Properties predicted by machine learning for real and hypothetical materials (not simulated directly).

We ran ML-r2SCAN+rVV10 on amorphous La0.71Si0.29O0.71N0.63 (remark: a learned potential made the glass) and found that its gravimetric density is 5.65 g cm⁻³.
When the (20-1) surface of Cu3Cr2IrO6 in C2/m is calculated with ML-r2SCAN meta-GGA, the ionization energy is 4.70 eV.
When a Pm-3m ZrRu (110)/I4/mmm tin(IV) fluoride (001) Schottky contact is calculated with ML-r2SCAN+rVV10 with HSE06 band edges (remark: this method failed a lab check), the n-type SBH is 0.01 eV.
We ran ML-r2SCAN+rVV10 on Im-3m Fe(100) on P-3m1 SnSe2(0001) (remark: this method failed a lab check) and found that its work of separation W_sep is 2.36 J/m2.
When Fm-3m barium fluoride (111) on top of Fm-3m lead fluoride (111) is calculated with ML-r2SCAN+rVV10 with HSE06 band edges, the VBO (BaF2 − PbF2) is -1.99 eV.
When the bismuth (0001)/1L-GaS contact is calculated with ML-r2SCAN+rVV10, the unrelaxed work of separation W_sep is 0.21 J/m2.
When strontium dissolved at low concentration in alpha-W is calculated with ML-r2SCAN meta-GGA, the solution energy E_sol (elemental solute reference) is 6.27 eV.
We ran ML-r2SCAN meta-GGA on amorphous Co54Hf21Ni18Al7 (at.%) (remark: a learned potential made the glass) and found that its per-atom formation energy is -0.15 eV atom⁻¹.
We ran ML-r2SCAN meta-GGA on intermetallic HfTa2Ni10Pt7 in C2/m, no. 12 and found that its ωp is 2.92 eV.
When the alumina/TaW interface is calculated with ML-r2SCAN meta-GGA (remark: a learned potential made the glass), the unrelaxed work of separation is 2.92 J/m2.
When calcium vanadium oxide (Ca3V5O12) in C2/c, no. 15 is calculated with ML-r2SCAN+U, the bulk modulus K is 132 GPa.
When an amorphous SiO2/HfO2 stack with an oxide layer whose cations are 50% gallium and 50% lutetium is calculated with ML-r2SCAN meta-GGA (remark: a learned potential made the glass; this method failed a lab check; the HfO2 is largely crystalline), the shift in threshold voltage is -0.078 V.
We ran ML-r2SCAN meta-GGA on a neutral boron vacancy in Er2CuB8O16 in P21/c, no. 14 (B-rich growth conditions) and found that its defect formation energy is 9.28 eV.
We ran ML-r2SCAN meta-GGA on IrN5Ge3 in Amm2, no. 38 and found that its bulk modulus K is 159 GPa.
We ran ML-RPBE on the SrY6Fe13Sn4Rh (111) surface in Pmmn, no. 59 and found that its nitrogen adsorption energy calculated with the RPBE functional is -1.54 eV.
When the intermetallic Ti6CuAu2 (133) surface in Fmmm, no. 69 is calculated with ML-r2SCAN meta-GGA, the E_vac − EF is 4.10 eV.